Machine-learning estimates, not calculations

B2 TiRe(100) on top of rhombohedral BaSnF6(01-12); ML-r²SCAN+rVV10 (remark: this method failed a lab check: work of separation); interface separation energy 2.61 J m-2
hexagonal Ni3N(0001) on top of cubic PbSe(111); ML-r²SCAN+rVV10 (remark: this method failed a lab check: work of separation); interface separation energy 1.09 J m-2